Task: estimate the ML-r²SCAN+rVV10 result for Li4ZnP2 in I212121.
Answer: E_coh 2.91 eV per atom

Q: What does ML-r2SCAN give for monoclinic V-Ni-Ir-Rh compound VNi₉IrRh₄ in C2/m?
A: The Fermi-level density of states is 1.00 per eV per atom.

Task: estimate the ML-r2SCAN result for monoclinic HfGa₂Fe₂CoPd₆ in Cc.
Answer: Fermi-level density of states 0.426 per eV per atom

Task: estimate the ML-r2SCAN result for CaLa3Zn2 in P4/mmm.
Answer: interband part of Im ε(ω) at a photon energy of 1.5 eV 26.7

Task: estimate the ML-r²SCAN+rVV10 result for orthorhombic Sc₁₄Ga₉Si₂Bi₈ in Pbam.
Answer: volume 21.8 Å3/atom

Q: What does ML-r2SCAN give for monoclinic Y₅Ti₆SO₁₃ in C2/m?
A: The interband part of Im ε(ω) at a photon energy of 2 eV is 5.63.

Q: What does ML-r2SCAN give for orthorhombic Sr₂AlSi₃ (strontium aluminum silicide) in Imm2?
A: The real permittivity ε′ at 633 nm is 0.6.

Q: What does ML-r²SCAN+U give for SnTaV2O8 in Cmmm?
A: The largest intraband plasma frequency is 1.20 eV.